Estimates, from a fitted model

compound | ML-estimated E_g [eV]
Gd0.2Y0.8Br3 (No. 12) = 4.71
Be3Co6Bi2Te3S12 = 0.67
Ag3Te2Pd0.7Au0.3 = 0.41
Al0.34Ga1.52In0.133Y0.007O3 (No. 12) = 4.96
Rb6Si2Se7 (C2/c) = 2.88
Lu0.95Y0.05VO4 = 3.76
As2Sb2O3 = 1.92
Ga0.9Co0.1N = 2.89
Tb0.4Sc0.6TlSe2 = 1.08
BaTi0.9Co0.1TeO6 = 2.54
Mg2NH = 2.72
SrGa3Ag3O7 = 2.54
Pr2O2(CK2) = 1.37
FeBiSe2.95S0.05O9 = 2.51
Tl2GeO3 = 2.84
Na16H8I2O2N2 = 3.42